Properties predicted by machine learning for materials that may not exist (not calculations)

With ML-r2SCAN+U and HSE06, we obtain for rhombohedral FrFe3(SO4)2(OH)6 (R-3m) a total (electronic + ionic) dielectric constant of 8.6.

Calculations on NaCrW2O8 (P2/c) with ML-r2SCAN+U and HSE06 yield a total (electronic + ionic) dielectric constant of 12.7.

Calculations on monoclinic B2Mo3O12 (C2/c) with ML-DFT (r2SCAN) yield a total (electronic + ionic) dielectric constant of 8.4.

Calculations on monoclinic Tb3Si2S8I (C2/c) with ML-DFT (r2SCAN) yield a total (electronic + ionic) dielectric constant of 15.1.

With ML-DFT (r2SCAN), we obtain for triclinic RaAlSn5O2N7 (P1) a total (electronic + ionic) dielectric constant of 14.9.

Calculations on rhombohedral NdBO3 (R-3c) with ML-hybrid DFT (HSE06) yield a total (electronic + ionic) dielectric constant of 15.5.

With ML-PBEsol+U, we obtain for monoclinic GdMoO4 (C2/c) a total (electronic + ionic) dielectric constant of 21.5.

With ML-r2SCAN and r2SCAN+rVV10, we obtain for triclinic C10H7ClN4 (P-1) a total (electronic + ionic) dielectric constant of 3.96.

Calculations on monoclinic RaCa5Te6 (C2/m) with ML-r2SCAN and r2SCAN+rVV10 yield a total (electronic + ionic) dielectric constant of 12.0.

Calculations on monoclinic Li4TlSbO6 (C2) with ML-r2SCAN and HSE06 yield a total (electronic + ionic) dielectric constant of 19.4.

With ML-r2SCAN and PBEsol+U, we obtain for orthorhombic AlSbTe (Pnma) a total (electronic + ionic) dielectric constant of 12.3.

Calculations on trigonal Li2CaF6 (P-31m) with ML-DFT (r2SCAN) yield a total (electronic + ionic) dielectric constant of 9.3.

With ML-r2SCAN+U and HSE06, we obtain for monoclinic FeVO3 (P2_1/c) a total (electronic + ionic) dielectric constant of 24.0.

With ML-r2SCAN+U and HSE06, we obtain for Bi2AlCrO6 (R3) a total (electronic + ionic) dielectric constant of 39.9.

Calculations on Sr2(H2AsO3)2(C2O4) (P21/m) with ML-r2SCAN and r2SCAN+rVV10 yield a total (electronic + ionic) dielectric constant of 6.8.

With ML-r2SCAN and r2SCAN+rVV10, we obtain for tetragonal Ga2SbP (I-42d) a total (electronic + ionic) dielectric constant of 13.8.

Calculations on ZrBe2SiP4 (Cc) with ML-DFT (r2SCAN) yield a total (electronic + ionic) dielectric constant of 14.8.

With ML-DFT (r2SCAN), we obtain for hexagonal RaPdO2 (P6_3mc) a total (electronic + ionic) dielectric constant of 12.3.

With ML-DFT (r2SCAN), we obtain for Ba4B2OP4 (Cmce) a total (electronic + ionic) dielectric constant of 14.1.

Calculations on triclinic Cs2Zn4CrCoS10 (P-1) with ML-r2SCAN and r2SCAN+rVV10 yield a total (electronic + ionic) dielectric constant of 10.1.

With ML-r2SCAN+U and HSE06, we obtain for orthorhombic Mn3SnO4H2 (Pnma) a total (electronic + ionic) dielectric constant of 12.4.

Calculations on rhombohedral SmZnPO (R-3m) with ML-DFT (r2SCAN) yield a total (electronic + ionic) dielectric constant of 17.4.

With ML-r2SCAN0, we obtain for orthorhombic Bi2ZrS5 (Cmcm) a total (electronic + ionic) dielectric constant of 34.9.

Calculations on monoclinic CaSiO3 (C2/c) with ML-DFT (r2SCAN) yield a total (electronic + ionic) dielectric constant of 8.5.